# Properties predicted by machine learning for real and hypothetical materials

ML-r²SCAN+rVV10 gives Pb(111) on Mo-ended Mo3Si(001) (A15 structure) (remark: this method failed a lab check) a work of separation W_sep of 2.0 J m⁻².
ML-r²SCAN+rVV10 predicts that the Pb (001)–MoB (112) (α-MoB type) interface (remark: this method failed a lab check) has a work of separation W_sep of 1.6 J m⁻².